Estimated by a model fitted to DFT

compound  method  remark  result
tetragonal copper gallium sulfide (110) with an orthorhombic scandium monosilicide (010) overlayer  surrogate r2SCAN+rVV10  this method failed a lab check: work of separation  work of separation per unit area 1.62 J/m2
Pnma BaI2(100) on R-3m RbLaO2(10-14)  surrogate r2SCAN+rVV10  -  work of separation per unit area 0.31 J/m2
tetragonal Rb2HgO2 (001) with a cubic potassium zinc fluoride (110) overlayer  surrogate r2SCAN+rVV10  -  work of separation per unit area 0.27 J/m2
hexagonal potassium bismuthide (10-10) with a hcp erbium (10-11) overlayer  surrogate r2SCAN+rVV10  this method failed a lab check: work of separation  work of separation per unit area 0.79 J/m2
trigonal platinum disulfide (0001) with a cubic indium antimonide (111)A overlayer  surrogate r2SCAN+rVV10  -  work of separation per unit area 0.39 J/m2
Pd(001) on Sn-ended SrSnO3(010) (orthorhombic perovskite structure)  surrogate r2SCAN+rVV10  this method failed a lab check: a work of adhesion's change between two substrates  interface separation energy 1.87 J/m2
tetragonal Ta3B2 (110) with a cubic V3Ge (111) overlayer  surrogate r2SCAN+rVV10  -  work of separation per unit area 5.18 J/m2
stannite Cu2CdSnTe4 (101) with a hexagonal cobalt (10-11) overlayer  surrogate r2SCAN+rVV10  this method failed a lab check: work of separation  work of separation per unit area 2.08 J/m2
hexagonal LaCu2 (10-11) with a trigonal dititanium oxide (01-11) overlayer  surrogate r2SCAN+rVV10  -  work of separation per unit area 2.37 J/m2
Ti(0001) on Al2O3(11−20) (corundum structure)  surrogate r2SCAN+rVV10  this method failed a lab check: a work of adhesion's change between two substrates  interface separation energy 2.73 J/m2
cubic zirconium carbide (100) with a tetragonal Ba2Nb5O9 (001) overlayer  surrogate r2SCAN+rVV10  -  work of separation per unit area 1.3 J/m2
monoclinic yttrium disilicate (010) with a WC-type zirconium monotelluride (10-11) overlayer  surrogate r2SCAN+rVV10  this method failed a lab check: work of separation  work of separation per unit area 1.32 J/m2
NaTl-type LiGa (111) with a cubic titanium carbide (100) overlayer  surrogate r2SCAN+rVV10  -  work of separation per unit area 1.6 J/m2
hexagonal Zr3Al3C5 (0001) with a tetragonal indium bismuthide (102) overlayer  surrogate r2SCAN+rVV10  -  work of separation per unit area 1.34 J/m2
hexagonal zirconium diboride (10-11) with a tetragonal tin (100) overlayer  surrogate r2SCAN+rVV10  -  work of separation per unit area 2.03 J/m2
Pa-3 RuTe2(110) on Pnnm CaBr2(010)  surrogate r2SCAN+rVV10  -  work of separation per unit area 0.59 J/m2
I41/amd Zr9S2(001) on P2/c ScNbO4(010)  surrogate r2SCAN+rVV10  this method failed a lab check: work of separation  work of separation per unit area 2.32 J/m2
film of palladium (001) on ditungsten boride (101)  surrogate r2SCAN+rVV10  this method has passed no lab check, and failed one on pairs that react  interface separation energy 5.09 J/m2
orthorhombic YCuS2 (100) with a rhombohedral PdCoO2 (01-15) overlayer  surrogate r2SCAN+rVV10  this method failed a lab check: work of separation  work of separation per unit area 1.28 J/m2
rhombohedral Bi3Se4 (0001) with a NaCl-type ThGe (100) overlayer  surrogate r2SCAN+rVV10  -  work of separation per unit area 1.14 J/m2
chalcopyrite CaGeN2 (001) with an orthorhombic molybdenum trioxide (100) overlayer  surrogate r2SCAN+rVV10  -  work of separation per unit area 2.28 J/m2
Fd-3m TiW(100) [bcc (100)] on Fm-3m ScAs(100)  surrogate r2SCAN+rVV10  -  work of separation per unit area 2.2 J/m2
I41/amd YVO4(100) on I41/amd ScVO4(100)  surrogate r2SCAN+rVV10  -  work of separation per unit area 1.55 J/m2
rhombohedral Bi3Se4 (0001) with a tetragonal molybdenum disilicide (110) overlayer  surrogate r2SCAN+rVV10  -  work of separation per unit area 1.28 J/m2
Rh(001) on Al-ended Ti2AlC(0001) (211 MAX structure)  surrogate r2SCAN+rVV10  this method has passed no lab check, and failed one on pairs that react  interface separation energy 5.66 J/m2
P63/mmc Ti2AlC(0001) on P63mc BeO(0001)B  surrogate r2SCAN+rVV10  this method failed a lab check: work of separation  work of separation per unit area 2.85 J/m2
cubic YIr2 (111) with a hcp lutetium (0001) overlayer  surrogate r2SCAN+rVV10  -  work of separation per unit area 3.93 J/m2
cubic strontium oxide (100) with a fcc silver (111) overlayer  surrogate r2SCAN+rVV10  this method failed a lab check: work of separation  work of separation per unit area 0.72 J/m2
fcc gold (110) with a L10 platinum manganese (001) overlayer  surrogate r2SCAN+rVV10  -  work of separation per unit area 3.44 J/m2
Fd-3m LaRh2(100) on F-43m CdS(100)  surrogate r2SCAN+rVV10  this method failed a lab check: work of separation  work of separation per unit area 1.96 J/m2
tetragonal CuAu (001) with a Mn5Si3-type Y5Si3 (0001) overlayer  surrogate r2SCAN+rVV10  -  work of separation per unit area 3.41 J/m2
film of CuAu (101) on baddeleyite-type hafnium oxide (001)  surrogate r2SCAN+rVV10  this method failed a lab check: a work of adhesion's change between two substrates  interface separation energy 1.05 J/m2